Surrogate-model predictions

We ran ML-estimated r²SCAN+rVV10 on Na₃AgO₂(110) [Ibam] on a CsF(100) [Fm3̄m] substrate and found that its W_sep is 0.54 J m⁻².
When Ir₂P(111) [Fm3̄m] on a GaSe(0001) [P6₃/mmc] substrate is calculated with ML-estimated r²SCAN+rVV10 (remark: this method failed a lab check: work of separation), the W_sep is 1.14 J m⁻².